ML-r2SCAN+rVV10 gives the monoclinic Ba₃Zn₂As₄(100) surface in C2/m a surface energy of 0.8 J/m².